Approximate values from a learned model for possibly hypothetical materials.

Q: What does ML-r²SCAN+rVV10 with HSE06 band edges give for Pnma CoB(110)/R-3c ZnCO3(10-14) (remark: this method failed a lab check)?
A: The electron barrier is 2.60 eV.

Task: estimate the ML-r²SCAN+rVV10 with HSE06 band edges result for Fm-3m CoSi2(111)/Pnma NdScO3(100) (remark: this method failed a lab check; 4f levels left out).
Answer: electron barrier 1.95 eV